Formula; Symmetry; System; Theory; Remark; Result
2L-Mo6AgHf6; -; -; ML-r2SCAN+rVV10; this method failed a lab check; work of adhesion 0.406 J/m^2
(103) GaIn3As4 surface; No. 121; from the bulk band edges; ML-r2SCAN+rVV10; -; valence band maximum below the vacuum level 5.00 eV
AuSbSe4; No. 2; Sb/Se site exchange, charge: 0; ML-r2SCAN+rVV10; -; ΔE for site exchange of a nearby atom pair 1.42 eV
Ca4Ni3C5; C2/m; (10-1) surface; ML-r2SCAN; -; WF 2.98 eV